Machine-learning estimates.

monoclinic Nb2Se3 (10-1) on cubic Ar (110) | ML-r²SCAN+rVV10 with HSE06 band edges (remark: this method failed a lab check) | electron barrier: 4.08 eV
Ag2NiCl2F2 (space group I4mm) | ML-r²SCAN+U | mean electron mass: 0.44 m_e
V2Mn13 (space group P-1), (012) surface | ML-r²SCAN | surface energy: 1.87 J/m2
Sr3Ga4Po3Pd9Au2 (space group P-1) | ML-r²SCAN | energy of formation: -0.64 eV/atom
V4GaB3 (space group P6_3/mmc) | ML-r²SCAN | shear modulus: 168 GPa
Ta5Ni13Pd2 (space group I4/mmm) | ML-r²SCAN | phonon-limited resistivity at 300 K: 24.3 μΩ cm
BaTiO3/Sr0.5Ba0.5TiO3 heterostructure, (001) orientation, at the in-plane lattice constant of KTaO3 | an ML model of a dielectric-dependent hybrid with spin–orbit coupling (remark: this method failed a lab check) | electron barrier from the first layer into the second: 0.06 eV
Fe3Si on ZnO(000-1) | ML-r²SCAN with HSE06 band edges (remark: this method failed a lab check) | electron barrier: -0.26 eV